Throughout this document, values are a machine-learned model's estimates of what the named functional would produce, not calculations or measurements. Some random noise has been added.

The predicted segregation energy (best interface site versus semiconductor bulk, negative values favour pile-up) for indium occupying one Si site at the boundary between SiGe(100) and a film of CaSi (CrB type) (remark: an idealized interface), using estimated r2SCAN, is -0.59 eV.
The value we adopt for the estimated r2SCAN relaxed separation work of a film of Ni(111) on ZrN(110) (rock salt structure) with 2.3 atoms/nm² of magnesium at the interface (remark: not checked against measurements) is about 3.25 J/m².
If estimated HSE06 is used for the vacancy-centred Be2SiV cluster in diamond-cubic Ge (Fd-3m), the resulting full dissociation energy (cost of separating the cluster into a vacancy and individual dopants, all neutral) is 1.1 eV.
Evaluating the energy of segregation (dopant at the optimal interface site minus dopant in the semiconductor) for ruthenium at an interstitial site at the interface between a-Lu2O3 and Ge(100) (remark: an idealized interface; a learned potential made the glass) with estimated r2SCAN gives -0.18 eV.
The table lists the estimated r2SCAN+rVV10 film-substrate work of separation (including relaxation, with the impurity remaining on the surface where it is more stable) for Cr(110)/NbB(111) (CrB structure) with fluorine impurities at 6.5e14 cm⁻² between film and substrate (remark: this method has passed no lab check, and failed one on pairs that react) as 1.7 J/m².
